## amorphous Hf-Zr-Ti-O (cation ratio Hf:Zr:Ti = 65:24:11)
ML-r²SCAN+rVV10 results
remark: a learned potential made the glass
density: 8.0 g/cm³